Estimated by a model fitted to DFT

{"formula": "cubic GaN(110) covered by VB(010)", "xc": "surrogate r²SCAN+rVV10", "remark": "this method failed a lab check: work of separation", "ideal work of separation (W_sep) [J m-2]": 3.7}
{"formula": "FeSi₂(010) covered by TeO₂(100)", "xc": "surrogate r²SCAN+rVV10", "ideal work of separation (W_sep) [J m-2]": 1.2}
{"formula": "Im-3m Li(100) on F-43m BeSe(100)", "xc": "surrogate r²SCAN+rVV10", "remark": "this method failed a lab check: work of separation", "ideal work of separation (W_sep) [J m-2]": 1.1}
{"formula": "TaAs₂(20-1) covered by Pt₂Si(112)", "xc": "surrogate r²SCAN+rVV10", "ideal work of separation (W_sep) [J m-2]": 2.2}